Estimated by a model fitted to DFT

4H-SiC, Na$_\text{i}$–F$_\text{Si}$ complex
functional: estimated DFT-HSE06
E$_{bind}$ ((F$_\text{Si}$–Na$_\text{i}$) (q = -2) formed from F$_\text{Si}$ (q = -3) + Na$_\text{i}$ (q = +1), positive if bound): 3.11 eV

polar orthorhombic HfO$_{2}$, interstitial Cu (Cu$_\text{i}$) diffusion, charge state 0
functional: estimated DFT-HSE06
migration barrier: 1.24 eV